Estimates, from a fitted model

For each compound: ML-estimated band gap [electronvolts]; ML-estimated highest optical phonon frequency [cm⁻¹]
Sn₀.₉₄Pb₀.₀₆Br₂ is 3.2, 177
Eu2Si0.9Ge0.1S4 is 2.1, 501
Ba₂SmInS₅ is 2.9, 358
KH₃Se₂S₆ is 2.6, 1617
CsLuS₄ is 2.5, 453
KSb(WO₄)₂ is 3.6, 1000
Zr₂TiSe₆ is 0.41, 277
Cd₃Ho₂(AsS₄)₄ is 2.3, 437
Ba₂MnIn₂SiSe₈ is 2.3, 421
Ga₁.₁Cu₀.₁₉Se₂.₈₁ is 1.5, 281
CsK2P0.25Sb0.75 is 1.0, 149
LiSm₀.₉Tb₀.₁F₄ is 10.2, 478
La3.5B0.5Se3O4 (Amm2) is 1.7, 807
Cs₂Se is 3.3, 102
CsZn₂P₂ is 1.3, 324
La₀.₀₄Sc₀.₉₆CrO₃ is 3.0, 712